Q: What does ML-r2SCAN+rVV10 give for Fm-3m CaSe(100) on Fd-3m C(100), fit 2 (remark: this method failed a lab check)?
A: The W_sep is 0.92 J m-2.

Task: estimate the ML-r2SCAN+U result for monoclinic MgMnAs₂O₇ in P2₁/c, no. 14.
Answer: estimated band gap 2.50 eV